These calculated values have been blurred a little, so none is exact.

Property: upper bound on the migration barrier (in all three dimensions); system: Zn migration by the vacancy mechanism in BeO (P63mc, wurtzite, on Be's site, paired with a vacancy of Be, charge -2); approximate DFT-r2SCAN value: about 1.84 eV.
If you need the vacancy formation energy for vacancy-mediated Nb diffusion on the Ti sublattice in hcp titanium, approximate DFT-r2SCAN gives about 2.6 eV.
Modelling vacancy-mediated Si diffusion on the Mo sublattice in bcc molybdenum with approximate DFT-r2SCAN, one finds that the activation energy of diffusion is 4.18 eV.
In this work, the top of the highest hop in which the guest moves for W migration by the vacancy mechanism in TiC (Fm-3m, rock-salt, on Ti's site, paired with a vacancy of Ti) (remark: The C atoms round a vacancy of Ti can bond to each other in many ways, of which a search meets only some) at the approximate DFT-r2SCAN level is 7.32 eV.
Checked the approximate DFT-r2SCAN top of the highest hop in which the guest moves for Si migration by the vacancy mechanism in Al (Fm-3m, fcc, on Al's site, paired with a vacancy of Al) and got about 0.84 eV.
Within approximate DFT-HSE06, the binding energy (positive if they attract) (Fermi level at mid-gap) for Si on the Ga site paired with the Ga vacancy in hexagonal gallium(III) nitride comes to about 0.80 eV.
Using approximate r2SCAN+rVV10 with HSE06 band edges, we find that the conduction offset (film less substrate) for cubic ZnSe(100)/zinc-blende AlSb(110) is -0.4 eV.
